Machine-learning estimates for real and hypothetical materials:

Within ML-DFT-r2SCAN, GaMo3AsC3 in C2/m is found to have a phonon-limited resistivity at 300 K of 52 μΩ cm.
rhombohedral AuBaIn2Pb2Pd6 in R3m was studied in ML-DFT-PBEsol, where its phonon-limited resistivity at 300 K equals 22.7 μΩ cm.
rhombohedral B2CGd in R-3m was studied in ML-DFT-r2SCAN, where its phonon-limited resistivity at 300 K equals 34.0 μΩ cm.
tetragonal AsNbSn in P4/nmm was studied in ML-PBEsol + spin-orbit coupling, where its phonon-limited resistivity at 300 K equals 60 μΩ cm.
tetragonal PdY4Zn3 in P4/mmm was studied in ML-DFT-r2SCAN, where its phonon-limited resistivity at 300 K equals 38.1 μΩ cm.
Within ML-DFT-r2SCAN, TaMoSe in P4/nmm is found to have a phonon-limited resistivity at 300 K of 50 μΩ cm.
Within ML-DFT-r2SCAN, trigonal B18InW5 in P3m1 is found to have a phonon-limited resistivity at 300 K of 27.3 μΩ cm.
orthorhombic Cu2MnPd in Pmmn was studied in ML-DFT-PBEsol, where its phonon-limited resistivity at 300 K equals 5.2 μΩ cm.
hexagonal Mg12Pt7Sr2 in P-6 was studied in ML-DFT-PBEsol, where its phonon-limited resistivity at 300 K equals 19.2 μΩ cm.
Within ML-DFT-r2SCAN, monoclinic B4Y2Zr3 in C2/m is found to have a phonon-limited resistivity at 300 K of 59 μΩ cm.
Within ML-DFT-r2SCAN, hexagonal Mn15Ru12Si11 in P63/mcm is found to have a phonon-limited resistivity at 300 K of 129 μΩ cm.
Within ML-DFT-r2SCAN, ThZrB2Os2Pt12 in I-4m2 is found to have a phonon-limited resistivity at 300 K of 36.8 μΩ cm.
Within ML-DFT-r2SCAN, Dy2Ni2As in P4/mbm is found to have a phonon-limited resistivity at 300 K of 45.9 μΩ cm.
SbSi in I4mm was studied in ML-PBEsol + spin-orbit coupling, where its phonon-limited resistivity at 300 K equals 9.8 μΩ cm.
Within ML-DFT-PBEsol, cubic Cu2LiP in Fm-3m is found to have a phonon-limited resistivity at 300 K of 19.3 μΩ cm.
Within ML-PBEsol + spin-orbit coupling, orthorhombic GaV3 in Cmcm is found to have a phonon-limited resistivity at 300 K of 72 μΩ cm.
tetragonal Ni4Sr in P-4m2 was studied in ML-DFT-r2SCAN, where its phonon-limited resistivity at 300 K equals 21.0 μΩ cm.
Within ML-DFT-PBEsol, orthorhombic Ca6SiZn5 in Cmmm is found to have a phonon-limited resistivity at 300 K of 29.6 μΩ cm.
Within ML-DFT-PBEsol, tetragonal PdS2 in P42/mnm is found to have a phonon-limited resistivity at 300 K of 30.0 μΩ cm.
Within ML-DFT-r2SCAN, trigonal C5Ti4Zn2 in P-3m1 is found to have a phonon-limited resistivity at 300 K of 25.1 μΩ cm.
orthorhombic LaLiRh2 in Cmcm was studied in ML-PBEsol + spin-orbit coupling, where its phonon-limited resistivity at 300 K equals 41.7 μΩ cm.
Zr2W2C3 in C2/m was studied in ML-DFT-r2SCAN, where its phonon-limited resistivity at 300 K equals 28.1 μΩ cm.
Within ML-DFT-r2SCAN, trigonal Ac3Np15Sc2Te10 in P31m is found to have a phonon-limited resistivity at 300 K of 137 μΩ cm.
tetragonal HfNTa in P4/nmm was studied in ML-DFT-r2SCAN, where its phonon-limited resistivity at 300 K equals 24.5 μΩ cm.
Within ML-PBEsol + spin-orbit coupling, monoclinic ordered Mg0.5Zn2.5Au2 in C2/m is found to have a phonon-limited resistivity at 300 K of 10.9 μΩ cm.
Within ML-PBEsol + spin-orbit coupling, orthorhombic Ag3In2Sb4 in Pccm is found to have a phonon-limited resistivity at 300 K of 46.2 μΩ cm.
Within ML-DFT-r2SCAN, tetragonal In5PrV in P4/mmm is found to have a phonon-limited resistivity at 300 K of 31.4 μΩ cm.
Within ML-DFT-r2SCAN, trigonal Ga6La6SiSn in P3 is found to have a phonon-limited resistivity at 300 K of 150 μΩ cm.
orthorhombic AlCa in Cmcm was studied in ML-PBEsol + spin-orbit coupling, where its phonon-limited resistivity at 300 K equals 30.7 μΩ cm.
monoclinic Ba5Ga2Ge7 in C2/m was studied in ML-DFT-r2SCAN, where its phonon-limited resistivity at 300 K equals 151 μΩ cm.
Within ML-PBEsol + spin-orbit coupling, SnS in Fm-3m is found to have a phonon-limited resistivity at 300 K of 53 μΩ cm.
Within ML-DFT-r2SCAN, Ta8Si9Ge3Rh4 in P21/m is found to have a phonon-limited resistivity at 300 K of 73 μΩ cm.